Estimated by a model fitted to DFT

I-42d ZnCN2(110) on Pmc21 InGaN2(100) [wurtzite (11-20)] by ML-estimated r2SCAN+rVV10 => work of separation 1.11 J/m²
Cu(100) (Fm-3m)/ThRh3(100) (Pm-3m) stack by ML-estimated r2SCAN+rVV10 => work of separation 4 J/m²
ScPtSb(110) (F-43m)/AlInP2(112) (P-4m2) [zincblende (110)] stack by ML-estimated r2SCAN+rVV10 => work of separation 1.35 J/m²
Cr3C2(001) (Pnma)/ZnTe(110) (F-43m) stack by ML-estimated r2SCAN+rVV10 (remark: this method failed a lab check: work of separation) => work of separation 1.94 J/m²
P21/m TaSe3(001) on P63/mmc Tc(10-11) by ML-estimated r2SCAN+rVV10 => work of separation 2.67 J/m²
I4/mmm NbPd3(112) on P-3m1 Ti2O(01-11) by ML-estimated r2SCAN+rVV10 => work of separation 3.56 J/m²
P4/nmm LiOH(001) on R-3c LaAlO3(11-20) by ML-estimated r2SCAN+rVV10 => work of separation 0.56 J/m²
I-42m V3S(101) on Pmmn TaNi3(100) by ML-estimated r2SCAN+rVV10 => work of separation 3.79 J/m²